Estimates for ideal, clean interfaces

Q: What does ML-estimated r2SCAN+rVV10 give for VTc(110) [Pm-3m] on a ScAl₃(110) [Pm-3m] substrate?
A: The work of separation (WoS) is 4.19 J m-2.

Task: estimate the ML-estimated r2SCAN+rVV10 result for Pm-3m NbRh3(100) on I4/mmm Ba2SnO4(001) (remark: this method failed a lab check: work of separation).
Answer: work of separation (WoS) 1.26 J m-2

Task: estimate the ML-estimated r2SCAN+rVV10 result for TiRu(100) [Pm-3m] on a RbLaS₂(10-14) [R-3m] substrate (remark: this method failed a lab check: work of separation).
Answer: work of separation (WoS) 1.65 J m-2

Task: estimate the ML-estimated r2SCAN+rVV10 result for LuS(100) [Fm-3m] on a LaSeF(10-10) [P6₃/mmc] substrate (remark: this method failed a lab check: work of separation).
Answer: work of separation (WoS) 0.79 J m-2

Q: What does ML-estimated r2SCAN+rVV10 give for HgIn(01-12) [R-3m] on a Pd₂Si(11-21) [P-62m] substrate?
A: The work of separation (WoS) is 1.81 J m-2.

Task: estimate the ML-estimated r2SCAN+rVV10 result for MoO₂(10-1) [P2₁/c] on a Pd₂Si(11-21) [P-62m] substrate.
Answer: work of separation (WoS) 1.56 J m-2

Q: What does ML-estimated r2SCAN+rVV10 give for PdHg(101) [P4/mmm] on a Ta₂Ni(211) [I4/mcm] substrate?
A: The work of separation (WoS) is 3.41 J m-2.

Task: estimate the ML-estimated r2SCAN+rVV10 result for HgCdO₂(100) [C2/m] on a HfO₂(10-1) [P2₁/c] substrate.
Answer: work of separation (WoS) 1.46 J m-2

Q: What does ML-estimated r2SCAN+rVV10 give for Ir₂Si(001) [Pnma] on a CuAu(001) [P4/mmm] substrate?
A: The work of separation (WoS) is 3.75 J m-2.

Q: What does ML-estimated r2SCAN+rVV10 give for Fm-3m LaTe(100) on Fm-3m Co2FeAl(100)?
A: The work of separation (WoS) is 2.37 J m-2.

Q: What does ML-estimated r2SCAN+rVV10 give for Nb₅Si₃(101) [I4/mcm] on a V₂AlC(0001) [P6₃/mmc] substrate?
A: The work of separation (WoS) is 4.9 J m-2.

Task: estimate the ML-estimated r2SCAN+rVV10 result for Th(110) [Fm-3m] on an IrAs₃(110) [Im-3] substrate (remark: this method failed a lab check: work of separation).
Answer: work of separation (WoS) 3.7 J m-2

Q: What does ML-estimated r2SCAN+rVV10 give for MnIr(101) [P4/mmm] on a CaF₂(110) [Fm-3m] substrate (remark: this method failed a lab check: work of separation)?
A: The work of separation (WoS) is 0.78 J m-2.

Q: What does ML-estimated r2SCAN+rVV10 give for Zr₃O(11-23) [R-3c] on a LiZn(100) [Fd-3m] substrate?
A: The work of separation (WoS) is 2.43 J m-2.

Q: What does ML-estimated r2SCAN+rVV10 give for Rb₂S₃(010) [Cmc2₁] on a ZnS(100) [F-43m] substrate?
A: The work of separation (WoS) is 0.78 J m-2.

Task: estimate the ML-estimated r2SCAN+rVV10 result for Ti₃Al(10-10) [P6₃/mmc] on a PtF₄(010) [Fdd2] substrate (remark: this method failed a lab check: work of separation).
Answer: work of separation (WoS) 7.08 J m-2

Task: estimate the ML-estimated r2SCAN+rVV10 result for AlSb(111)A [F-43m] on a PbSe(111) [Fm-3m] substrate.
Answer: work of separation (WoS) 1 J m-2

Task: estimate the ML-estimated r2SCAN+rVV10 result for TiSi₂(111) [Fddd] on a WSi₂(001) [I4/mmm] substrate.
Answer: work of separation (WoS) 2.8 J m-2

Q: What does ML-estimated r2SCAN+rVV10 give for ZrGe(110) [Pnma] on a CuAu₃(100) [Pm-3m] substrate?
A: The work of separation (WoS) is 2.64 J m-2.

Q: What does ML-estimated r2SCAN+rVV10 give for NbAs(103) [I4₁md] on an YPd₃(100) [Pm-3m] substrate?
A: The work of separation (WoS) is 2.71 J m-2.

Task: estimate the ML-estimated r2SCAN+rVV10 result for Ti₂AlN(0001) [P6₃/mmc] on a GaAs(111)B [F-43m] substrate (remark: this method failed a lab check: work of separation).
Answer: work of separation (WoS) 3.69 J m-2

Task: estimate the ML-estimated r2SCAN+rVV10 result for Co₂MnSn(100) [Fm-3m] on a SnF₃(100) [Fm-3m] substrate (remark: this method failed a lab check: work of separation).
Answer: work of separation (WoS) 1.29 J m-2

Task: estimate the ML-estimated r2SCAN+rVV10 result for Pt₃Sn(111)/B-terminated Ta₂B(001) (remark: this method has passed no lab check, and failed one on pairs that react).
Answer: interfacial cleavage energy 3.64 J m-2

Q: What does ML-estimated r2SCAN+rVV10 give for Pna21 CdP2(010) on Fm-3m Rb2PtCl6(100)?
A: The work of separation (WoS) is 0.52 J m-2.

Task: estimate the ML-estimated r2SCAN+rVV10 result for I4/mmm Pt2Si(112) on P-3m1 La2O2Se(0001) (remark: this method failed a lab check: work of separation).
Answer: work of separation (WoS) 1.09 J m-2

Task: estimate the ML-estimated r2SCAN+rVV10 result for Dy(0001) [P6₃/mmc] on a GaN(0001)A [P6₃mc] substrate (remark: this method failed a lab check: work of separation).
Answer: work of separation (WoS) 4 J m-2

Q: What does ML-estimated r2SCAN+rVV10 give for ZrW₂(110) [Fd-3m] on a Cs₂PbCl₆(110) [Fm-3m] substrate (remark: this method failed a lab check: work of separation)?
A: The work of separation (WoS) is 2.04 J m-2.

Task: estimate the ML-estimated r2SCAN+rVV10 result for Ir(111) [Fm-3m] on a PtSb(10-10) [P6₃/mmc] substrate.
Answer: work of separation (WoS) 2.39 J m-2

Q: What does ML-estimated r2SCAN+rVV10 give for I41md NbAs(101) on Pm-3m TmIn3(110)?
A: The work of separation (WoS) is 2.09 J m-2.

Task: estimate the ML-estimated r2SCAN+rVV10 result for I41/amd MoB(001) on P41212 Ti5Si4(001).
Answer: work of separation (WoS) 3.96 J m-2

Task: estimate the ML-estimated r2SCAN+rVV10 result for ZrN(100) [Fm-3m] on a ZnSiN₂(010) [Pna2₁] substrate (remark: this method failed a lab check: work of separation).
Answer: work of separation (WoS) 1.8 J m-2

Q: What does ML-estimated r2SCAN+rVV10 give for TiO(20-1) [C2/m] on a Mg₂V₂O₇(001) [P-1] substrate (remark: this method failed a lab check: work of separation)?
A: The work of separation (WoS) is 1.89 J m-2.